Values estimated by a neural network for known or invented materials (not simulated directly):

ML-DFT-r2SCAN predicts that Si(111) with a ScGe overlayer has an interface energy of 0.5 J/m². ML-DFT-r2SCAN gives VZn3 on GaP(110) an interface energy of 1.0 J/m². ML-DFT-r2SCAN predicts that Pd5In3 on ZnS(110) has an interface energy of 1.1 J/m². ML-DFT-r2SCAN predicts that InAlAs2(110) with a MoIr3 overlayer has an interface energy of 1.2 J/m². ML-DFT-r2SCAN gives AlSb(001) with a NiAs overlayer an interface energy of 0.7 J/m². ML-DFT-r2SCAN gives AlP(001) with an Au2Ga overlayer an interface energy of 0.5 J/m². ML-DFT-r2SCAN predicts that InP(100) with a Mo2N overlayer has an interface energy of 0.8 J/m². ML-DFT-r2SCAN gives InAlAs2(110) with a MoPt2Si3 overlayer an interface energy of 0.8 J/m². ML-DFT-r2SCAN predicts that Mg5Ga2 on ZnTe(001) has an interface energy of -0.2 J/m². ML-DFT-r2SCAN gives NbGa3 on GaAs(110) an interface energy of 1.2 J/m². ML-DFT-r2SCAN gives Ga2AsP(110) with a CrSi overlayer an interface energy of 1.8 J/m². ML-DFT-r2SCAN predicts that ZnSe(110) with a Tm overlayer has an interface energy of -3.5 J/m². ML-DFT-r2SCAN predicts that InAlAs2(110) with a HfC overlayer has an interface energy of 0.9 J/m². ML-DFT-r2SCAN gives GaAs(100) with a VP4 overlayer an interface energy of 1.1 J/m². ML-DFT-r2SCAN gives ZnS(001) with a Sc3RuC4 overlayer an interface energy of -0.9 J/m². ML-DFT-r2SCAN predicts that InAlAs2(110) with a Ta2Ni overlayer has an interface energy of 0.9 J/m². ML-DFT-r2SCAN predicts that AlN(0001) with an Au2Ga overlayer has an interface energy of 1.3 J/m². ML-DFT-r2SCAN gives O-terminated diamond(100) with an AuZn overlayer an interface energy of -2.0 J/m². ML-DFT-r2SCAN predicts that Ga2AsP(110) with a Hf2Au overlayer has an interface energy of 0.3 J/m². ML-DFT-r2SCAN gives Pt3Zn on β-Ga2O3(100) an interface energy of 1.8 J/m². ML-DFT-r2SCAN gives Cd2SeTe(110) with a HfPt3 overlayer an interface energy of 1.2 J/m². ML-DFT-r2SCAN gives GaP(100) with an YAg overlayer an interface energy of -1.4 J/m². ML-DFT-r2SCAN gives GaSb(100) with an YNi3 overlayer an interface energy of -0.1 J/m². ML-DFT-r2SCAN predicts that GaAs(110) with a GdB2 overlayer has an interface energy of 0.1 J/m². ML-DFT-r2SCAN predicts that Ni3Si on ZnSe(001) has an interface energy of 1.5 J/m². ML-DFT-r2SCAN gives GaN(000-1) with a Zr3In overlayer an interface energy of -1.8 J/m². ML-DFT-r2SCAN predicts that InAs(110) with an YH2 overlayer has an interface energy of -0.3 J/m². ML-DFT-r2SCAN predicts that GaN(0001) with an Er2Pt overlayer has an interface energy of -0.1 J/m². ML-DFT-r2SCAN predicts that GaP(100) with an YGa2 overlayer has an interface energy of 0.3 J/m². ML-DFT-r2SCAN gives BePd on CdSe(10-10) an interface energy of 0.8 J/m². ML-DFT-r2SCAN predicts that ScNi2Ga on Si(001), with segregated Cl has an interface energy of -0.1 J/m². ML-DFT-r2SCAN gives InAlP2(110) with a ScH2 overlayer an interface energy of 0.1 J/m².